Estimates, from a fitted model

compound | ML-estimated thermal conductivity k [W/(m K)]
Na0.25Ag0.75F 1.03
lithium yttrium lutetium fluoride (LiY0.3Lu0.7F4) 3.88
GaSi6N9 22.3
rubidium praseodymium bromide (Rb3PrBr6) 0.59
strontium cobalt arsenide (Sr2Co12As7) 1.99
lanthanum terbium oxide (La2Tb4O9) 2.43
Sn3FeZn3Al6S19 1.49
KTbW5O17 1.73
strontium palladium nickel oxide (Sr2Pd0.92Ni0.08O3) 3.27
potassium bismuth telluride (KBiTe2) 0.78
Ba2B3N4Br 3.37
SrSi(VO4)2 2.73
cadmium cesium bromide (Cd2CsBr5) 0.457
MgSi0.06Sb0.94 2.13
P2Au 2.69
Rb2Si2S5 1.11
As3Cd3Sm 1.95
Mg2Ge0.07Si0.93 5.1
Cu0.7125Na0.0375Ag0.2InTe2 (I-42d) 1.56
indium tin telluride (In0.23Sn0.77Te) 2.43
gold arsenide (AuAs2) (P21/c) 12.5
lanthanum iron oxide (La3Fe5O12) 4.32
RuReZn2V2O11 2.08
barium zinc telluride (Ba0.92Zn0.08Te) 1.72
HfCdSe3 1.16
AgCl0.6H0.4 0.66
ZnCCl3 (R-3c) 1.08
CoSiB 21.5
In1.72As0.26S2.25Se0.75 0.92
Sn0.96Ge0.04S 1.18
cesium barium fluoride (CsBaF3) (Pm-3m) 1.55
Sc-Sn-Bi compound Sc5Sn3Bi 3.94